| Formula | Space group | Case | Method | Remark | Result |
|---|---|---|---|---|---|
| Li3HfTaSi3O12 | Cc | - | ML-HSE | - | static permittivity 12 |
| sanbornite (BaSi2O5) | - | N substituting for O | ML-r²SCAN with HSE06 band edges | further charges may be stable | transition level above valence band (0/-1) 2.6 eV |
| Ti3Bi2 | R-3m | (10-11) surface | ML-RPBE | - | adsorption energy of N by RPBE -2.0 eV |
| Mn | P4132 | dilute limit of Te doping | ML-r²SCAN | - | heat of solution from its element 0.3 eV |